Estimates for ideal, clean interfaces

surrogate r2SCAN+rVV10 gives ZrTe3(10-1) [P21/m]/Sr3As4(010) [Fdd2] (remark: this method failed a lab check: work of separation) an interfacial work of separation of 0.78 J/m2.
surrogate r2SCAN+rVV10 gives ScPt3(110) [Pm-3m]/Ca(100) [Fm-3m] an interfacial work of separation of 3.76 J/m2.
surrogate r2SCAN+rVV10 gives Ti2AlN(0001) [P63/mmc]/Zr3GeO8(103) [I-42m] (remark: this method failed a lab check: work of separation) an interfacial work of separation of 3.92 J/m2.
surrogate r2SCAN+rVV10 gives R-3m NaN3(11-20) on P-1 Ca2V2O7(001) an interfacial work of separation of 0.52 J/m2.
surrogate r2SCAN+rVV10 predicts that YB4(001) [P4/mbm]/ScNi2(100) [Fd-3m] has an interfacial work of separation of 5.32 J/m2.
surrogate r2SCAN+rVV10 gives Zr2Ni(211) [I4/mcm]/RuO2(100) [P42/mnm] an interfacial work of separation of 6.26 J/m2.
surrogate r2SCAN+rVV10 predicts that NbSi2(10-10) [P6222]/In(110) [I4/mmm] has an interfacial work of separation of 2.05 J/m2.
surrogate r2SCAN+rVV10 gives Co2FeAl(111) [Fm-3m]/V3Sn(100) [Pm-3n] an interfacial work of separation of 4.98 J/m2.
surrogate r2SCAN+rVV10 gives TiSi2(001) [Cmcm]/TiRu(100) [Pm-3m] an interfacial work of separation of 4.54 J/m2.
surrogate r2SCAN+rVV10 predicts that YbHg(110) [Pm-3m]/LiTa3O8(110) [C2/c] (remark: this method failed a lab check: work of separation) has an interfacial work of separation of 1.83 J/m2.
surrogate r2SCAN+rVV10 gives HfS2(0001) [P-3m1]/TiO2(101) [I41/amd] an interfacial work of separation of 0.27 J/m2.
surrogate r2SCAN+rVV10 gives P6/mmm YbSi2(10-11) on Pm-3n V3Ge(110) an interfacial work of separation of 3.67 J/m2.